Approximate values: calculated results with some random noise added.

[approximate r²SCAN with HSE06 band edges] The hole barrier for ZrCr₂ deposited on 4H-SiC(0001) (remark: this method failed its lab check) is 2.23 eV.
The energy relative to the main interface site (in place of Si, in the sixth atomic layer of Si) for a substitutional B impurity (Ge or Si site) at the Si₀.₇₅Ge₀.₂₅-on-Si(001) interface (1.69 x 10^14 cm^-2) (remark: the alloy is an ordered stand-in), according to approximate DFT (r2SCAN), is 0.08 eV.
Estimated hole barrier from the lower sheet into the upper for scandium oxybromide/molybdenum diselenide bilayer (remark: this method failed a lab check: barrier for holes) (approximate r²SCAN+rVV10 with HSE06 band edges): about 2.8 eV.
The approximate DFT (r2SCAN) prediction for the segregation energy (from the interior of In0.25Ga0.75As) of P_As at the In₀.₂₅Ga₀.₇₅As/GaAs(001) interface (1.56 x 10^14 cm^-2) is 0.02 eV.
We report the approximate HSE06 (Ansatz, unrelaxed) shift of the electron barrier for Ga_Ge at the a-Ti₀.₅₀(Si,Ge)0.50/Si₀.₅Ge₀.₅ contact (plane 4, site 3, 1 Ge + 3 Si neighbours, sample 4) as about 0.8 eV.
In the approximate hybrid DFT (HSE06) description of a cadmium vacancy adjacent to phosphorus incorporated on the tellurium sublattice in CdTe (cadmium telluride) (remark: the host may rearrange around P_Te–v_Cd(0); P_Te–v_Cd can rearrange into a lower defect), the binding energy (positive if they attract) (between neutral defects) is 1.04 eV.
The free energy of segregation to grain boundaries obtained with approximate DFT (r2SCAN) for hafnium in ruthenium at 550 K is about -0.4 eV.
[approximate DFT (r2SCAN)] The upper bound on the migration barrier (in all three dimensions) for Liᵢ diffusion in SiO₂ (silica) (P3₂21, α-quartz, 1+ charge state) is 1.10 eV.
Based on approximate r²SCAN+rVV10, the work of separation for Fd-3m SrPd2(111) on P-31m Ta2N(0001) is estimated at 3.05 J/m².
For the transition level below conduction band (0/-1) of a phosphorus vacancy adjacent to cadmium incorporated on the indium sublattice in InP (indium phosphide) (remark: at or just beyond a band edge in HSE06), approximate hybrid DFT (HSE06) yields about 0.13 eV.
Approximate DFT (r2SCAN) binding energy (positive if they attract) (As_Ge(+1) + v_Ge(-1) → As_Ge–v_Ge(0)) for the arsenic–vacancy pair (E center) in Ge (germanium): about 1.2 eV.
